Surrogate-model predictions

Q: What does ML-r²SCAN+rVV10 give for Zn(0001) on top of MoB2(10−14) (remark: this method has passed no lab check, and failed one on pairs that react)?
A: The W_sep is 2.05 J m-2.

Task: estimate the ML-r²SCAN+rVV10 result for Pm-3m PrMg(100) on P-43m Cu3TaTe4(100) (remark: this method failed a lab check: work of separation).
Answer: W_sep 1.63 J m-2

Task: estimate the ML-r²SCAN+rVV10 result for Hf5Al3N(10-10)/ScRh3(100).
Answer: W_sep 5.63 J m-2

Task: estimate the ML-r²SCAN+rVV10 result for TaTe4(100)/monoclinic HfO2(11-1) (remark: this method failed a lab check: work of separation).
Answer: W_sep 0.44 J m-2

Task: estimate the ML-r²SCAN+rVV10 result for TiB(001)/WB2(10-12).
Answer: W_sep 3.95 J m-2

Task: estimate the ML-r²SCAN+rVV10 result for NbTe2(20-1)/Sr(0001).
Answer: W_sep 1.54 J m-2

Q: What does ML-r²SCAN+rVV10 give for Mo5Ge3(110)/TiSi2(111) (Fddd)?
A: The W_sep is 3.68 J m-2.

Q: What does ML-r²SCAN+rVV10 give for TiC(100)/NiAl(110)?
A: The W_sep is 2.48 J m-2.